TiPdPt2 (P2/m)
functional: ML-DFT (r2SCAN)
density: 15.1 g/cm³